Machine-learning estimates, not calculations

1. tantalum dioxide (100) grown on tungsten disilicide (001): ML-r2SCAN+rVV10 work of separation 1.63 J/m²